Estimates from a network trained on simulations for real and hypothetical materials:

Calculations on AlGa3O14Pt4 in Cmcm, #63 with ML-r2SCAN yield a polaron mass for holes of 2.62 m_0. With ML-r2SCAN+rVV10 and r2SCAN, we obtain for PbSn2Te3 in P-3m1, #164 a polaron mass for holes of 0.110 m_0.